A fitted model's guesses for possibly hypothetical materials:

At the ML-r2SCAN level, Sn5I6F4 (C2/c, no. 15) shows a non-SOC r2SCAN band gap of 2.26 eV. At the ML-r2SCAN level, AgBe2AlSe4 (I-42m, no. 121) shows a non-SOC r2SCAN band gap of 2.73 eV. According to ML-r2SCAN, Mn2GaCrS4 (Pca21) has a non-SOC r2SCAN band gap of 0.87 eV. According to ML-r2SCAN, Na2CaSiS4 (I-4) has a non-SOC r2SCAN band gap of 3.89 eV.